However they are worded, all statements below give machine-learned estimates of the named method's results, not calculations or measurements. Some random noise has been added.

Result for a single zinc interstitial sitting between the TiCu2Al film and the Ge(111) surface (remark: an idealized interface), estimated r2SCAN level, best-site segregation energy: -2.1 eV.
With exchange and correlation described by estimated r2SCAN, the relaxed film-substrate work of separation for the K(110)/calcium hexaboride-type LaB6(111) interface after the addition of boron at a coverage of 4.50 ML (remark: not checked against measurements) is 1.6 J m⁻².
Turning to the As_Ge–Au_Ge pair in α-germanium, the estimated HSE06 binding energy of the complex (energy cost of separating the pair) for neutral defects amounts to 1.3 eV.
[estimated HSE06] The complex binding energy (neutral defects, > 0 is attractive) for the complex formed by Zn-site Ba and interstitial Pd in ZnO (zinc oxide) is 0.6 eV.
The short answer is that the estimated r2SCAN separation energy per unit area (after relaxation, impurity kept on the side that minimizes the energy) for In(101) in contact with fluorite-type BaF2(111) across an interface containing 10.6 sulfur atoms per square nanometre (remark: not checked against measurements) is about 0.06 J m⁻².
Modelling Pt(001) on monoclinic tungsten trioxide-type WO3(010) with carbon at a dose of 9.0e14 cm^-2 between them (remark: this method failed a lab check: a work of adhesion's change between two substrates) with estimated r²SCAN+rVV10, one finds that the work of separation (relaxed separated slabs minus the joined interface, per unit area, with the impurity on its preferred side) is 0.7 J m⁻².
